Surrogate-model predictions

We ran ML-HSE06 on the nearest-neighbour pair of interstitial Fe and the V_O defect in θ-Al2O3 and found that its binding energy with the Fermi level at mid-gap is 0.89 eV.